ML estimates for materials that may not exist (not simulated directly)

Task: estimate the ML-r2SCAN result for MnCoSb3As (I4/mmm).
Answer: plasma energy 3.48 eV